Machine-learning estimates, not calculations

3C-SiC, Be on Si's site next to P on Si's site by ML-HSE06 → binding energy evaluated at the valence band's top 0.14 eV
β-Ga2O3, As_Ga-H_i pair by ML-HSE06 → binding energy (positive if they attract) (Fermi level at the conduction band's bottom) 0.44 eV
InGaZnO4 (P2/m), Ge in place of one Ga atom next to substitutional Ge on the In sublattice, an ordered alloy by surrogate HSE06 → neutral complex dissociation energy -0.32 eV
wurtzite GaN, one Cr atom in an interstitial position and an extra O atom between lattice sites side by side by ML-HSE06 (remark: shallow levels aren't counted) → transition level above valence band (+1/0) 2.01 eV
monoclinic ZrO2, complex of As replacing a Zr atom and Sc substituting for Zr by ML-estimated HSE06 (remark: shallow levels aren't counted) → transition level above valence band (0/-2) 3.33 eV
monoclinic HfO2 (P21/c), nearest-neighbor pair of lithium in place of one hafnium atom and substitutional barium on the hafnium sublattice by estimated HSE06 (remark: shallow levels aren't counted) → ε(0/-1) measured down from the conduction band edge 4.71 eV
Hf0.5Zr0.5O2 in hafnia's polar orthorhombic form, with Hf and Zr in alternate (001) planes, As in place of one O atom paired with a Ca_Hf substitution by ML-predicted HSE06 (remark: shallow levels aren't counted) → location of ε(-1/-3) above the valence band edge 3.03 eV
quartz-type GeO2, F_O substitutional defect with the Cr interstitial as its nearest neighbour by ML-HSE06 (remark: shallow levels aren't counted) → thermodynamic 0/-1 level above the valence band 5.07 eV